Neural-network predictions for materials that may not exist (not simulated directly)

When LiCd7In14GaS30 [Fd-3m] is calculated with ML-r2SCAN meta-GGA, the vib. free energy (298 K) is -17 meV atom⁻¹.
When Zn4TeSe2O [R3m] is calculated with ML-HSE06 hybrid DFT, the estimated smallest valence-to-conduction band separation at the same k-point is 0.59 eV.
When AlSrAuSe2 [P2/c] is calculated with ML-r²SCAN+rVV10, the volume per atom is 26.7 A^3/atom.
When a Cl atom occupying an O lattice site in SrY2Si3O10 [P-1] (at the chemical potential limit most favorable to the defect) is calculated with ML-r²SCAN with HSE06 band edges (remark: further charges may be stable), the formation energy (charge 0, Fermi level at VBM) is 3.48 eV.
When RaMnAsF [P4/nmm] is calculated with ML-r2SCAN meta-GGA, the TCW is -2167 K.
We ran ML-r2SCAN meta-GGA on SrZnB2O5 [P-1] and found that its density ρ is 3.95 g/cm^3.
We ran ML-r2SCAN meta-GGA on HfZn3SnMo3 [P4mm] and found that its absorption cross section per particle volume (C_abs/V) for a small sphere immersed in water, 700 to 1350 nm is 3.50 μm²/μm³.
When Te(IO3)4 [P4_2/n] is calculated with ML-r²SCAN+rVV10 shifted to the HSE06 gap, the c-axis refractive index at 589 nm is 2.36.
We ran ML-r²SCAN+rVV10 shifted to the HSE06 gap on K8SrThMgTe4S4 [P2/m] and found that its estimated onset–gap separation (E_onset − E_gap) is 0.418 eV.
When SrSb2 [P21/m] is calculated with ML-r²SCAN+rVV10, the absorption cross section per particle volume (C_abs/V) for a small sphere immersed in water, 700 to 1350 nm is 3.31 μm²/μm³.
When LiS2 [Pa-3] is calculated with ML-r²SCAN + spin-orbit coupling, the conduction-electron spin splitting is 0.0 meV.
When Co4P2O9 [P-3c1] is calculated with ML-r²SCAN+U shifted to the HSE06 gap, the 589 nm absorption coefficient due to k-conserving transitions is 0.0 per μm.
When BaPd [Pnma] is calculated with ML-r2SCAN meta-GGA, the ħω_p (max) is 1.29 eV.
We ran ML-r2SCAN meta-GGA on Y3Mg3In2NiIr3 [C2/m] and found that its αs (opaque sample) is 40.3 %.
We ran ML-r2SCAN meta-GGA on SrLaNi2As2 [P-3m1] and found that its ε2 at 0.5 eV excluding the intraband (Drude) term is 26.0.
When SnGe7SO7 [Pca2_1] is calculated with ML-r²SCAN and r²SCAN+rVV10, the highest infrared-active longitudinal optical mode frequency is 693 cm-1.